These calculated values have been blurred a little, so none is exact.

This section concerns Fm-3m Rh(100) on Pnma SrSnO3(010) (remark: this method failed a lab check: work of separation), whose work of separation W_sep in approximate r2SCAN+rVV10 is 2.22 J m⁻².
Based on approximate r2SCAN+rVV10, the work of separation W_sep for NiAl(110) on Y-ended YB2(11−21) (aluminium diboride structure) is estimated at about 1.88 J m⁻².
In the case of In_Ge or In_Si at the Ge/Si(110) interface (1.59×10¹⁴ per cm²), the substitutional impurity energy in the second atomic plane of silicon, referenced to the principal interface site from approximate r²SCAN is 0.3 eV.
When the B_Si-Al_Si complex in diamond cubic Si is treated with approximate r²SCAN, the minimum computed energy of the pair at 3.85 Å relative to the pair at its shortest separation (total charge -2) is 0.1 eV.
The vacancy formation energy (Evf) for Vac_Ag-mediated Cr_Ag diffusion in Ag (Fm-3m, fcc), according to approximate r²SCAN, is 0.84 eV.
With exchange and correlation described by approximate r2SCAN+rVV10 with HSE06 band edges, the conduction-band edge of InOCl above that of InSe for the 2D heterostructure InOCl/InSe is about -0.8 eV.
The approximate r2SCAN (VASP, relaxed) functional places the change in electron Schottky barrier height for the Sb_Si defect coordinated to 3 Ge and 1 Si at site 1 in plane 3 of Si0.5Ge0.5/a-Ti0.50(Si,Ge)0.50 junction sample 7 at -0.8 eV.
